# Surrogate-model predictions (not first-principles results)

Within ML-r²SCAN, the Li2Ni2O3(021) surface [Cmce] is found to have a surface energy σ of 0.90 J m⁻².